Surrogate-model predictions

Compound & Symmetry & System & Method & Remark & Result \\
\hline
zincblende GaAs & - & W–K defect pair (W$_{\mathrm{Ga}}$–K$_{\mathrm{i}}$) & ML-HSE06 hybrid DFT & shallow levels aren't counted & (+3/+2) charge transition level above the VBM 0.05 eV \\
cubic MgO & Fm$\bar{3}$m & Sc–N defect pair (Sc$_{\mathrm{Mg}}$–N$_{\mathrm{i}}$) & ML-HSE06 hybrid DFT & shallow levels aren't counted & (+2/+1) charge transition level above the VBM 1.65 eV \\
rutile GeO$_2$ & - & pair made of Si at the O position and the vanadium interstitial & estimated HSE06 hybrid DFT & shallow levels aren't counted & acceptor ionization energy (0/−1) 3.53 eV \\
diamond cubic Si & Fd-3m & Ag on Si's site next to As on Si's site & ML-HSE06 hybrid DFT & shallow levels aren't counted & acceptor ionization energy (0/−1) 0.83 eV \\
tetragonal HfSiO$_4$ & I4$_1$/amd & As–vacancy defect pair (As$_{\mathrm{Si}}$–V$_{\mathrm{Hf}}$) & ML-estimated HSE06 hybrid DFT & shallow levels aren't counted & (−1/−3) charge transition level above the VBM 1.86 eV \\
monoclinic HfO2 & P21/c & Ag on Hf's site next to S on O's site & ML-HSE06 hybrid DFT & shallow levels aren't counted & (+5/+3) charge transition level above the VBM 1.07 eV \\
rutile SnO$_2$ & P4$_2$/mnm & In–Cr defect pair (In$_{\mathrm{Sn}}$–Cr$_{\mathrm{i}}$) & surrogate HSE06 hybrid DFT & shallow levels aren't counted & (+1/0) charge transition level above the VBM 2.75 eV \\
theta-Al$_2$O$_3$ & - & vacancy–Be defect pair (V$_{\mathrm{Al}}$–Be$_{\mathrm{i}}$) & ML-predicted HSE06 hybrid DFT & shallow levels aren't counted & acceptor ionization energy (0/−1) 2.06 eV \\
cubic Y$_2$O$_3$ & - & Mg–Zr defect pair (Mg$_{\mathrm{Y}}$–Zr$_{\mathrm{Y}}$) & ML-predicted HSE06 hybrid DFT & shallow levels aren't counted & acceptor ionization energy (0/−1) 5.36 eV \\
rutile TiO$_2$ & - & Al–F defect pair (Al$_{\mathrm{Ti}}$–F$_{\mathrm{i}}$) & estimated HSE06 hybrid DFT & shallow levels aren't counted & (0/−2) charge transition level above the VBM 0.86 eV \\
monoclinic ZnGaInO$_4$ & P2/m & Hf–Ta defect pair (Hf$_{\mathrm{Ga}}$–Ta$_{\mathrm{Zn}}$), long-range-ordered alloy & surrogate HSE06 hybrid DFT & shallow levels aren't counted & (+4/+3) charge transition level above the VBM 2.16 eV \\
alpha-quartz SiO$_2$ & P3$_2$21 & C–Cd defect pair (C$_{\mathrm{Si}}$–Cd$_{\mathrm{Si}}$) & ML-HSE06 hybrid DFT & shallow levels aren't counted & acceptor ionization energy (0/−1) 1.98 eV \\
rhombohedral perovskite AlLaO$_3$ & - & C–Ca defect pair (C$_{\mathrm{O}}$–Ca$_{\mathrm{La}}$) & ML-predicted HSE06 hybrid DFT & shallow levels aren't counted & (−1/−2) charge transition level above the VBM 3.19 eV \\
bixbyite In2O3 & Ia-3 & Sc on In's site next to Ti on In's site & ML-predicted HSE06 hybrid DFT & shallow levels aren't counted & (+2/+1) charge transition level above the VBM 0.15 eV \\
cubic C & Fd$\bar{3}$m & Se–K defect pair (Se$_{\mathrm{C}}$–K$_{\mathrm{i}}$) & estimated HSE06 hybrid DFT & shallow levels aren't counted & (+3/+2) charge transition level above the VBM 1.28 eV \\
4H-SiC & P6$_3$mc & Ge–In defect pair (Ge$_{\mathrm{Si}}$–In$_{\mathrm{C}}$) & ML-predicted HSE06 hybrid DFT & shallow levels aren't counted & (+2/+1) charge transition level above the VBM 0.4 eV \\